Machine-learning estimates, not calculations

surrogate r2SCAN+rVV10 gives Fd-3m LaRu2(110) on P-31m Ta2N(10-10) an interfacial work of separation of 4.2 J/m^2.